Values estimated by a neural network.

Formula  Space group  System  Functional  E_form [eV]
monoclinic YHfNbO6  P2/c  V_O^0, O-rich  ML-r2SCAN  6.2
tetragonal Sr2Rh3Pd5  P4/mmm  V_Sr^0, Sr-rich  ML-PBEsol  3.6
LuCu2O4  C2/c  neutral Lu vacancy, Lu-rich  ML-r2SCAN  12.5
orthorhombic BaAg2F8  Ccc2  V_Ag^0, Ag-rich  ML-r2SCAN  5.8
rhombohedral La3Ni7Zn2  R-3m  V_Zn^0, Zn-rich  ML-r2SCAN  1.3
orthorhombic LaAg5In  Pnma  V_Ag^0, Ag-rich  ML-r2SCAN  0.6
orthorhombic BaPbTa2O7  Immm  V_Pb^0, Pb-rich  ML-r2SCAN  4.6
orthorhombic MgCo6AsP3  Amm2  V_P^0, P-rich  ML-r2SCAN  2.8